Estimates, from a fitted model

Columns: ML-estimated incompressibility [gigapascals]; ML-estimated θ_D [K]; ML-estimated highest phonon frequency [cm-1]
Sr0.9Pb0.1Al2Si2O8 86 500 1112
Mn3TeBr8 17.9 150 230
Ag0.98Cu0.02Cl 43.0 156 132
Er2Zn2O5 145 392 660
AgBIr3 256 284 541
Ce2Fe3B7C4 185 597 1119
Y0.95Pr0.05Ga2 74 332 268
Si13Ag9S24 38.5 255 604
NaAs3 18.7 194 296
EuO6 (space group Pm-3m, no. 221) 29.5 242 1224
VFeMo 230 450 325
SrSnF6 23.4 241 622
Cu(BrO3)2 23.2 239 928
Os0.9Co0.1 386 458 232
IrFeNi4 (space group P6/mmm, no. 191) 217 405 292
Gd4Ni3O8 136 366 534
KAlSi0.4Ge1.6O6 (space group I41/a, no. 88) 62 446 1044
ZrBe12 125 981 858
NiHgSe2 47.6 165 234
Mn2OsO4 (space group Fd-3m, no. 227) 145 367 669
GdMnAsO0.8Cl0.2 74 273 448
ZrSi3 126 592 415
Cr7S8 82 310 336
HoBiS3 54 221 309